ML-r²SCAN+rVV10 predicts that melt-quenched amorphous Ta₀.₈₃W₀.₁₇Ox (remark: a learned potential made the glass) has a formation energy of -2.9 eV atom⁻¹.